Crystal; Theory; Remark; per-atom formation energy [eV/atom]
amorphous Al36Mg29Zr22Ti13 oxide; ML-r2SCAN+rVV10; a learned potential made the glass; -3.28